ML-r2SCAN gives Y₃RhIn₅ (P6̄2m) an ε2 at 3 eV excluding the intraband (Drude) term of 16.6. ML-r2SCAN+rVV10 predicts that Nd₃PSe₂ (C2/m) has an ε2 at 3 eV excluding the intraband (Drude) term of 3.72. ML-r2SCAN gives Ag3NiGa3Hf2 (P-62m) an ε2 at 3 eV excluding the intraband (Drude) term of 16.4. ML-r2SCAN predicts that ZrCuSiAs (P4/nmm) has an ε2 at 3 eV excluding the intraband (Drude) term of 16.1. ML-r2SCAN predicts that Ti₃NbZn₃N (R3̄m) has an ε2 at 3 eV excluding the intraband (Drude) term of 14.0. ML-r2SCAN gives La₃RhAl (P2₁/m) an ε2 at 3 eV excluding the intraband (Drude) term of 13.0. ML-r2SCAN predicts that Nb₂V (P3̄m1) has an ε2 at 3 eV excluding the intraband (Drude) term of 19.3. ML-r2SCAN predicts that ScAuCuIr (Pmmm) has an ε2 at 3 eV excluding the intraband (Drude) term of 19.3. ML-r2SCAN gives Ba₂Y₃Ir₃Pd₂Au₁₀ (P6₃mc) an ε2 at 3 eV excluding the intraband (Drude) term of 12.0. ML-r2SCAN predicts that MnFe₃U₂ (Fmm2) has an ε2 at 3 eV excluding the intraband (Drude) term of 21.4. ML-r2SCAN gives VTiRu₂ (P4/mmm) an ε2 at 3 eV excluding the intraband (Drude) term of 33.2. ML-r2SCAN gives Ni3Zr3S8 (R-3m) an ε2 at 3 eV excluding the intraband (Drude) term of 7.45. ML-r2SCAN predicts that Ti8C7 (Fm-3m) has an ε2 at 3 eV excluding the intraband (Drude) term of 15.0. ML-r2SCAN predicts that YRu2Si2 (I4/mmm) has an ε2 at 3 eV excluding the intraband (Drude) term of 9.8. ML-r2SCAN predicts that Sc4Mg3Cu (P4/mmm) has an ε2 at 3 eV excluding the intraband (Drude) term of 7.61. ML-r2SCAN gives Mg₂OZn₄Pd (R3̄m) an ε2 at 3 eV excluding the intraband (Drude) term of 12.7.